Estimates, from a fitted model

Columns: ML-estimated band gap [electronvolts]; ML-estimated thermal conductivity [W/(m K)]; ML-estimated volume per atom [Å³]; ML-estimated linear thermal expansion coefficient [10⁻⁶/K]; ML-estimated Young's modulus [GPa]
Gd₂ScPO₇ | 5.84, 2.06, 12.40, 6.9, 169
K2Ba3(P2O7)2 (P212121) | 6.57, 1.39, 15.87, 20, 57
CsTa3Te2O12 | 3.88, 1.71, 15.46, 8, 113
YbAsS₃ (R3̄m, #166) | 1.68, 1.32, 22.7, 12, 59
KSmSnSe₄ | 1.88, 0.90, 30.6, 17, 31.3
AlTe (aluminum monotelluride) | 2.08, 7.9, 29.4, 16, 37.1
KCe₀.₆Ho₀.₄F₄ | 4.75, 1.93, 15.61, 18, 72
GdI₅O₁₆P | 4.23, 1.27, 15.11, 21, 51
CaMn(GeS3)2 | 2.52, 1.44, 22.2, 11, 52
Ca₈Al₁₀Sc₁₂O₄₁ | 5.84, 4.00, 10.74, 9, 249
CuSbPbS2.36Se0.64 (Pmn21) | 1.19, 0.55, 23.5, 13, 45.9
Ca₃Pt₂O₇ | 1.90, 4.44, 12.08, 11, 159
AgYGeS₄ | 2.61, 1.00, 22.1, 10, 59
Rb2BeTe2 | 3.17, 1.07, 36.0, 28, 22.1
Gd₀.₉₁Sc₁.₀₉Se₃ | 1.21, 1.21, 24.1, 13, 81
BaIn₂Te₄ | 1.52, 0.75, 37.3, 16, 33.8